Learned estimates of DFT results for possibly hypothetical materials

| compound | symmetry | case | functional | remark | result |
|---|---|---|---|---|---|
| Sr₂₀Cu₂Ir₂N₃ | #12 | - | ML-r2SCAN+rVV10 | - | plasma frequency ωp 1.7 eV |
| ScTaNi2Sb2 | Pmn21 | - | ML-r2SCAN | - | hole effective mass mh* 0.8 m0 |
| AgGeAsO6 | P312 | at 300 K | ML-r2SCAN | - | κL (isotopically pure) 13 W/(m K) |
| NiMn₃ | #44 | - | ML-r2SCAN | - | bulk modulus 105 GPa |
| amorphous Hf₀.₆₇Al₀.₂₇Zn₀.₀₆O₁.₈₁ | - | - | ML-r2SCAN | a learned potential made the glass | ε(0) 16 |
| Sc2RhCo11Sn2B2 | P4/mmm | - | ML-r2SCAN | - | elastic shear modulus 81 GPa |
| a-Al₂O₃/crystalline LuPt interface, with 7 interfacial O atoms per nm² | - | - | ML-r2SCAN | a learned potential made the glass | ideal work of separation with unrelaxed surfaces 3.4 J/m² |
| amorphous B₀.₅₈P₀.₂₂Si₀.₁₅Li₀.₀₅O₁.₇₅ | - | - | ML-r2SCAN with HSE06's shift | a learned potential made the glass; this method failed a lab check | estimated Tauc gap 7.7 eV |
| amorphous B63Ge37 at 2.416 g/cm³ | - | - | ML-r2SCAN+rVV10 | a learned potential made the glass | formation energy per atom (E_form) 0.4 eV atom⁻¹ |
| Ca2TeSe | I-42d | - | ML-r2SCAN | - | isotopically pure average lattice thermal conductivity at 300 K (r2SCAN, BTE) 2.3 W/(m K) |
| Zr2Ti2Ga7Ir12Au | P6322 | (0001) surface | ML-r2SCAN | - | surface energy 1.8 J/m² |
| AuCu on CdZnTe2(110) | - | - | ML-r2SCAN with HSE06 band edges | this method failed a lab check | Schottky barrier Φn 0.7 eV |
| K4B9S9 | P-6m2 | (20-25) surface, from the bulk band edges | ML-r2SCAN | - | ionization potential 5.0 eV |
| RbKSnS₃ | #12 | - | ML-r2SCAN+rVV10 | - | estimated E_gap 2.6 eV |
| Ca₃Mn₂WO₉(010) surface | #14 | - | ML-r2SCAN+U | - | surface energy 1.1 J/m² |
| YRh/AlGaN₂(000-1) interface | - | - | ML-r2SCAN with HSE06 band edges | this method failed a lab check | Schottky barrier Φn 1.9 eV |